Estimated by a model fitted to DFT

Compound & Method & Remark & Work of separation [J/m²] \\
\hline
TaS2(0001) (P6_3/mmc)/Er(0001) (P6_3/mmc) stack & ML-estimated r2SCAN+rVV10 & - & 3.2 \\
Ru(0001) (P6_3/mmc)/LaOBr(001) (P4/nmm) stack & ML-estimated r2SCAN+rVV10 & this method failed a lab check: work of separation & 0.5 \\
Pt2B(0001) (P6_3/mmc)/CdSe(0001)A (P6_3mc) stack & ML-estimated r2SCAN+rVV10 & this method failed a lab check: work of separation & 1.3 \\
CuAlS2(101) (I-42d)/GdNbO4(110) (C2/c) stack & ML-estimated r2SCAN+rVV10 & - & 1.3 \\
P63/mcm Zr5Al3C(10-10) on P63/mmc Zr3Al3C5(0001) & ML-estimated r2SCAN+rVV10 & - & 2.6 \\
NbAs(103) (I4_1md)/Pt2Te3(0001) (R-3m) stack & ML-estimated r2SCAN+rVV10 & - & 0.7 \\
F-43m ScPtSb(110) on P-4m2 AlInP2(112) [zincblende (110)] & ML-estimated r2SCAN+rVV10 & - & 1.4 \\
LiPb(11-20) (R-3m)/ZrH2(101) (I4/mmm) stack & ML-estimated r2SCAN+rVV10 & - & 1.2 \\
Cmcm YGe(001) on I41/amd TaBO4(110) & ML-estimated r2SCAN+rVV10 & this method failed a lab check: work of separation & 1.3 \\
Pt(110) (Fm-3m)/PbTe(110) (Fm-3m) stack & ML-estimated r2SCAN+rVV10 & this method failed a lab check: work of separation & 2.2 \\
V(110) (Im-3m)/AgScSe2(10-12) (P-3m1) stack & ML-estimated r2SCAN+rVV10 & this method failed a lab check: work of separation & 2.5 \\
PrB6(111) (Pm-3m)/Lu(0001) (P6_3/mmc) stack & ML-estimated r2SCAN+rVV10 & - & 2.9 \\
AuSn4(010) (Ccce)/IrO2(110) (P4_2/mnm) stack & ML-estimated r2SCAN+rVV10 & - & 2.3 \\
P-4m2 Si3Ge(112) [diamond structure (110)] on I4/m CsAgO(110) & ML-estimated r2SCAN+rVV10 & - & 0.7 \\
Al(111)/Si2N2O(010) (sinoite type) & ML-estimated r2SCAN+rVV10 & this method failed its lab check & 1.9 \\
Sn(100)/CaMoO4(112) (scheelite type) & ML-estimated r2SCAN+rVV10 & this method failed a lab check: a work of adhesion's change between two substrates & 0.4 \\
V3Ge(100) (Pm-3n)/P(010) (Cmce) stack & ML-estimated r2SCAN+rVV10 & this method failed a lab check: work of separation & 2.8 \\
BaNb7O9(001) (P4/mmm)/TiRu(100) (Pm-3m) stack & ML-estimated r2SCAN+rVV10 & - & 3.9 \\
ZrTe(10-10) (P-6m2)/PbTiO3(100) (P4mm) stack & ML-estimated r2SCAN+rVV10 & this method failed a lab check: work of separation & 0.4 \\
YPt3(111) (Pm-3m)/BaAl2O4(0001) (P6_322) stack & ML-estimated r2SCAN+rVV10 & this method failed a lab check: work of separation & 1.8 \\
Tm(0001) (P6_3/mmc)/ErMg(111) (Pm-3m) stack & ML-estimated r2SCAN+rVV10 & - & 2.3 \\
Pb(111) (Fm-3m)/TiAl3(101) (I4/mmm) stack & ML-estimated r2SCAN+rVV10 & - & 1.9 \\
P63/mmc Ti(10-10) on Fm-3m Co2FeAl(110) & ML-estimated r2SCAN+rVV10 & - & 4.6 \\
TiS3(10-1) (P2_1/m)/ZnF2(110) (P4_2/mnm) stack & ML-estimated r2SCAN+rVV10 & - & 0.4 \\
Fd-3m ZrW2(100) on Pm-3m Cu3Au(100) & ML-estimated r2SCAN+rVV10 & - & 4.5 \\
I41md NbP(101) on P-6m2 ZrTe(10-11) & ML-estimated r2SCAN+rVV10 & - & 3.1 \\
Pt2Ge3(001) (Pnma)/Cs2S3(110) (Cmc2_1) stack & ML-estimated r2SCAN+rVV10 & this method failed a lab check: work of separation & 0.6 \\
Li(111) (Im-3m)/Na3P(10-10) (P6_3/mmc) stack & ML-estimated r2SCAN+rVV10 & this method failed a lab check: work of separation & 0.8 \\
FePd(001) (P4/mmm)/TiAl3(001) (I4/mmm) stack & ML-estimated r2SCAN+rVV10 & - & 4.8 \\
Na(110) (Im-3m)/YGe3(010) (Cmcm) stack & ML-estimated r2SCAN+rVV10 & - & 1.3 \\
Ce(111) on TiO2(101) (anatase structure) & ML-estimated r2SCAN+rVV10 & this method failed a lab check: a work of adhesion's change between two substrates & 2.2 \\
V(110) on MoSi2(101) (molybdenum disilicide structure) & ML-estimated r2SCAN+rVV10 & this method has passed no lab check, and failed one on pairs that react & 4.6 \\